compound, space group, theory, remark, logarithmic volume derivative of the magnetic moment
Co3Cr(AsO4)4, Pm, ML-r²SCAN+U, -, 0.13
ScRuPdIn, "F-43m, cubic", ML-r2SCAN meta-GGA, -, 6.58
SmV8Ru4, "Pm, monoclinic", ML-r2SCAN meta-GGA, 4f moments left out, 8.75
Ba2Ga10Fe3Te5S15, "P1, triclinic", ML-r2SCAN meta-GGA, -, 0.08
LiOsO4, Pca21, ML-r2SCAN meta-GGA, -, 0.31
Ba2Cu(AsO4)2, "C2/m, monoclinic", ML-r2SCAN meta-GGA, -, 0.04